Estimates, from a fitted model

For each compound: ML-estimated band-gap energy [eV]; ML-estimated formation enthalpy [eV atom⁻¹]; ML-estimated fusion temperature [K]; ML-estimated heat conductivity [W m⁻¹ K⁻¹]
Cd2SnSe4 (cadmium tin selenide) = 1.51 -0.57 1098 1.41
H5Sb3O10 = 3.96 -1.36 910 5.1
K3In3Ge5.6Si1.4Se20 = 2.24 -0.65 911 0.62
Ca9.6Ba0.4Ge16B6O51 = 5.45 -2.53 1561 2.29
Bi1.24Sb0.76Te2.32Se0.68 = 0.21 -0.18 873 0.91
Rb6MgIr6S13 = 1.40 -0.86 1402 2.63
Rb3BN2 = 2.66 -0.55 894 1.55
intermetallic Ca3.35Ce0.099Pr0.561Bi3 = 0.32 -1.01 1623 0.90
Li0.23Na0.77AsSe2 = 1.70 -0.61 680 0.78
Ca1.18Co0.82SiO4 = 3.99 -2.89 1787 3.03
intermetallic Cs0.95Rb0.05 = 3.44 -0.09 302 17.7
Cd0.99Fe0.01ZrO3 = 3.93 -2.80 2042 4.69
Zn0.94Cd0.06O (zinc cadmium oxide) = 3.05 -1.77 1957 15.8
AgInS0.06Se1.94 = 1.29 -0.47 1141 0.73
Ba3Mn6C2SeN8 = 2.03 -0.72 1479 2.70
Mg0.3Ni0.7TiO3 = 2.55 -2.71 1858 3.39